These calculated values have been blurred a little, so none is exact

Within approximate HSE06, Al occupying one Ga site directly beside substitutional F on the O site in crystalline InGaZnO4, with Ga and Zn ordered in rows is found to have a binding energy (positive if they attract) (between neutral defects) of -0.08 eV.

Mg on the Al sublattice in the first coordination shell of a single Mg atom replacing Al in θ-Al2O3 was studied in approximate HSE06, where its defect-pair binding energy for Mg_Al(-1) + Mg_Al(0) → Mg_Al–Mg_Al(-1) equals -0.12 eV.

Within approximate HSE06, Nb on Zr's site next to interstitial H in monoclinic ZrO2 in P21/c is found to have a binding energy evaluated at the conduction band's bottom of 0.2 eV.

F on O's site next to F on O's site in wurtzite BeO in P63mc was studied in approximate HSE06, where its charge-neutral pair binding energy equals 2.35 eV.

Within approximate HSE06, C on Ga's site next to Ca on Ga's site in wurtzite GaN in P63mc is found to have a binding energy with pair and constituents neutral of 4.73 eV.

Within approximate HSE06, a Zr atom occupying a Ga site beside a Hf_Ga substitution in β-Ga2O3 is found to have a binding energy (Fermi level at the conduction band's bottom) of -0.25 eV.

As on the Si site next to a F interstitial in α-quartz SiO2 was studied in approximate HSE06 (remark: F_i can rearrange into a lower defect), where its binding energy (positive if they attract) (As_Si(+1) + F_i(-1) → As_Si–F_i(0)) equals 1.34 eV.

Within approximate HSE06, Al on Hf's site next to Ta on Hf's site in ferroelectric orthorhombic HfO2 is found to have a binding energy (positive if they attract) (Al_Hf(-1) + Ta_Hf(0) → Al_Hf–Ta_Hf(-1)) of 0.3 eV.

A carbon interstitial beside zinc in place of one silicon atom in diamond cubic Si in Fd-3m was studied in approximate HSE06 (remark: Zn_Si–C_i can rearrange into a lower defect), where its energy lowering upon pairing, Zn_Si(-1) + C_i(0) → Zn_Si–C_i(-1) equals 2 eV.

Within approximate HSE06, the nearest-neighbour configuration of As substituting for Ga and Si substituting for Ga in zinc-blende GaAs is found to have an energy gain upon As_Ga(+2) + Si_Ga(+1) → As_Ga–Si_Ga(+3) of -1.18 eV.

The 1NN complex of the H_i defect with the Ge vacancy in rutile GeO2 in P42/mnm was studied in approximate HSE06 (remark: v_Ge–H_i can rearrange into a lower defect; v_Ge(-4) may not be converged; v_Ge can rearrange into a lower defect), where its complex binding energy, v_Ge(-4) + H_i(+1) → v_Ge–H_i(-3) equals 2.98 eV.

Sc at a site normally held by Hf directly beside Mg occupying one Hf site in HfZrO4 in Pc (an ordered alloy) was studied in approximate HSE06, where its fixed-charge binding energy for Mg_Hf(-2) + Sc_Hf(-1) → Mg_Hf–Sc_Hf(-3) equals -0.63 eV.

Within approximate HSE06, Si at a site normally held by Al immediately neighbouring a vacant O site in rhombohedral LaAlO3 is found to have a pair binding energy (Si_Al(+1) + v_O(+2) → Si_Al–v_O(+3)) of 0.16 eV.

Within approximate HSE06, In occupying one Sn site in the first coordination shell of a single H interstitial in rutile SnO2 is found to have a neutral-state association energy of 2.92 eV.

Within approximate HSE06, Al in place of one Si atom next to substitutional N on the O sublattice in HfSiO4 in I41/amd is found to have an energy gain upon Al_Si(-1) + N_O(-1) → Al_Si–N_O(-2) of -0.72 eV.

A nearest-neighbor pair of Sn at a Ge site and a C_Ge substitution in diamond-cubic Ge was studied in approximate HSE06, where its binding energy (positive if they attract) (between neutral defects) equals 0.38 eV.

O at an interstitial site with one O atom in an interstitial position as its nearest neighbour in β-Si3N4 was studied in approximate HSE06 (remark: O_i–O_i can rearrange into a lower defect), where its energy lowering upon pairing, O_i(-1) + O_i(0) → O_i–O_i(-1) equals 1.88 eV.

Substitutional P on the C site next to a single Si vacancy in 4H-SiC was studied in approximate HSE06 (remark: P_C–v_Si can rearrange into a lower defect; v_Si(-4) may not be converged; v_Si can rearrange into a lower defect), where its pair binding energy at total charge -3 equals 3.94 eV.

The nearest-neighbour pair of the Sn_Zn substitutional defect and S at a site normally held by O in wurtzite ZnO was studied in approximate HSE06, where its neutral complex dissociation energy equals -0.25 eV.

A nearest-neighbor pair of a V_Zn vacancy and P replacing a Te atom in zinc-blende ZnTe was studied in approximate HSE06 (remark: P_Te–v_Zn can rearrange into a lower defect), where its defect-pair binding energy for P_Te(-1) + v_Zn(-1) → P_Te–v_Zn(-2) equals -0.19 eV.

The Y-on-Zr substitution and N substituting for O on neighbouring sites in zircon-type ZrSiO4 was studied in approximate HSE06, where its neutral-state association energy equals 1.63 eV.

Within approximate HSE06, Al on Ti's site next to Sc on Ti's site in tetragonal SrTiO3 (remark: sensitive to the host's soft mode; the perfect host can distort, which the reference lacks; the host may rearrange around Al_Ti–Sc_Ti(0)) is found to have a neutral complex dissociation energy of 0.72 eV.

Silicon on the indium site paired with a missing phosphorus atom in zinc-blende InP was studied in approximate HSE06, where its fixed-charge binding energy (q = +1) equals -0.33 eV.

Within approximate HSE06, aluminum replacing a carbon atom next to the carbon vacancy in diamond is found to have a binding energy (positive if they attract) (Al_C(0) + v_C(0) → Al_C–v_C(0)) of 6.57 eV.

The nearest-neighbour pair of Si substituting for Sc and a vacancy on the O sublattice in cubic Sc2O3 in Ia-3 was studied in approximate HSE06, where its binding energy (attraction positive) for Si_Sc(+1) + v_O(+1) → Si_Sc–v_O(+2) equals 0.74 eV.

Within approximate HSE06, Mo on In's site next to Si on In's site in bixbyite In2O3 in Ia-3 is found to have a charge-neutral pair binding energy of 0.43 eV.

F replacing an O atom next to Nb replacing a Ti atom in anatase TiO2 in I41/amd was studied in approximate HSE06, where its binding energy (attraction positive) for F_O(+1) + Nb_Ti(+1) → F_O–Nb_Ti(+2) equals -0.11 eV.

Within approximate HSE06, Sc on Mg's site next to Ti on Mg's site in MgO in Fm-3m is found to have a pair binding energy (Sc_Mg(0) + Ti_Mg(0) → Sc_Mg–Ti_Mg(0)) of 0.81 eV.

Substitutional silver on the cadmium sublattice paired with phosphorus on the tellurium site in zinc-blende CdTe was studied in approximate HSE06 (remark: the host may rearrange around Ag_Cd–P_Te(0); the host may rearrange around P_Te(+1)), where its binding energy (positive if they attract) (Ag_Cd(-1) + P_Te(+1) → Ag_Cd–P_Te(0)) equals 0.53 eV.

A vacancy on the phosphorus site beside sulfur in place of one phosphorus atom in zinc-blende GaP in F-43m was studied in approximate HSE06 (remark: S_P–v_P(-1) can rearrange into a lower defect; the host may rearrange around S_P–v_P(-1); S_P–v_P can rearrange into a lower defect; v_P can rearrange into a lower defect), where its complex binding energy, S_P(+1) + v_P(-2) → S_P–v_P(-1) equals 1.83 eV.